# Values estimated by a neural network for real and hypothetical materials (not calculations)

ML-r2SCAN run on B1 S8 Th5 (C2/m) finished: cohesion energy calculated with SO coupling = 6.0 eV atom⁻¹